compound  symmetry  theory  enthalpy of formation [eV per atom]
tetragonal Tl2Ti2RbCsO6  P4nc  ML-r²SCAN  -2.3
K2Sr7V2Ga5Sn8O36  P1  ML-r2SCANh  -2.4
Na2FeRhO4  Imma  ML-r2SCAN+U  -1.6
monoclinic In4BrCl10F  P21  ML-r²SCAN  -1.4
orthorhombic Mo2H12N2CdI4  Cmce  ML-HSE06+D3  -0.4
PuBr3  C2/m  ML-r2SCAN+rVV10  -1.9
orthorhombic Y5CaSb6  Immm  ML-r²SCAN  -1.3
monoclinic CdB4O8H2  P21  ML-r²SCAN  -2.1